Properties predicted by machine learning for possibly hypothetical materials (not calculations):

When CrNaTe₃V (P2₁/m, #11) is calculated with ML-r2SCAN meta-GGA, the estimated band gap is 0.00 eV.